# Machine-learning estimates

## (1 2 1)-oriented MgCoZn surface in Imma, No. 74
ML-DFT-r2SCAN results
E_ads of CH3 (r2SCAN): 0.3 eV

## (0 1 1)-oriented Ce3Ni4Si4 surface in Immm, No. 71
ML-RPBE results
RPBE ΔE_ads(*N): -1.4 eV

## V2GeHfGa2 in P21/m, (101) surface
ML-DFT-r2SCAN results
H adsorption energy (r2SCAN): -0.9 eV

## ZrCu in P3m1, (11-20) surface
ML-RPBE results
RPBE ΔE_ads(*O): -2.8 eV

## (1 0 0)-oriented CaLaIr4Si4 surface in P4/mmm, No. 123
an ML model of the study of adsorption in HSE06 (starting from r2SCAN's structures) results
HSE06 adsorption energy of OH: -1.6 eV

## (1 1 0)-oriented Ga3Ag surface in P4/nmm, No. 129
ML-RPBE results
RPBE ΔE_ads(*O): 0.2 eV

## (1 1 0)-oriented Y5AlTe4 surface in C2/m, No. 12
ML-RPBE results
RPBE ΔE_ads(*H): -0.4 eV

## UGa8 in I4/mmm, (001) surface
ML-DFT-r2SCAN results
N adsorption energy (r2SCAN): 0.0 eV